Output of a DFT surrogate for real and hypothetical materials.

Ca2BiVO6 [Cmc2_1], H interstitial by ML-HSE06 (remark: further charges may be stable) => (+1/0) donor level above the valence band 2.73 eV
scheelite-type SrZnF4, substitutional Nd impurity at the Sr site by ML-HSE06 (remark: further charges may be stable; 4f levels left out) => (+1/0) donor level above the valence band 6.97 eV
Ba2SiO4 [I4/mmm], O self-interstitial by ML-DD-RSH-CAM (remark: further charges may be stable) => (+1/0) donor level above the valence band 1.42 eV
BaCa(SiO3)2 [P2_1/m], Ca self-interstitial by ML-HSE06 (remark: further charges may be stable) => (+1/0) donor level above the valence band 5.90 eV
BaMg2As2 [P-3m1], substitutional Te impurity at the As site by ML-r²SCAN+rVV10 with HSE06 band edges (remark: further charges may be stable) => (+1/0) donor level above the valence band 1.67 eV
La2Si2O7 [P-1], Y on O's site by ML-r²SCAN with HSE06 band edges (remark: further charges may be stable) => (+1/0) donor level above the valence band 4.58 eV
Sr4Cu2O7 [P21/c], F on O's site by ML-HSE06 (remark: further charges may be stable) => (+1/0) donor level above the valence band 0.92 eV
orthorhombic perovskite YScO3, substitutional Zn impurity at the Sc site by ML-DD-RSH-CAM (remark: further charges may be stable) => (+1/0) donor level above the valence band 1.24 eV
Ca2Mg2GeSi [P4mm], substitutional Al impurity at the Mg site by ML-HSE06 (remark: further charges may be stable) => (+1/0) donor level above the valence band 0.45 eV
Cs2Ni3S4 [P6_3/mmc], substitutional Ba impurity at the Cs site by ML-HSE06 (remark: further charges may be stable) => (+1/0) donor level above the valence band 1.43 eV
LiNbO3 [R-3], substitutional W impurity at the Nb site by ML-r²SCAN with HSE06 band edges (remark: further charges may be stable) => (+1/0) donor level above the valence band 4.25 eV
Ba7Zr(BO3)6 [R-3], Zr-on-Ba antisite defect by ML-HSE06 (remark: further charges may be stable) => (+1/0) donor level above the valence band 5.08 eV
Zn2Si2AsP3 [C2], P vacancy defect by ML-HSE06 (remark: further charges may be stable) => (+1/0) donor level above the valence band 0.86 eV
Cu2InAlTe4 [I-42m], C on Al's site by ML-r²SCAN+rVV10 with HSE06 band edges (remark: further charges may be stable) => (+1/0) donor level above the valence band 0.47 eV
BeP2 [C2/c], substitutional S impurity at the P site by ML-HSE06 (remark: further charges may be stable) => (+1/0) donor level above the valence band 0.93 eV
Ge3SiO8 [P3221], C on Si's site by ML-r²SCAN with HSE06 band edges (remark: further charges may be stable) => (+1/0) donor level above the valence band 1.48 eV